Machine-learning estimates, not calculations

TmIn₃(100)/TiO₂(100) (P4₂/mnm); ML-r2SCAN+rVV10 (remark: this method failed a lab check: work of separation); work of separation 1.54 J/m²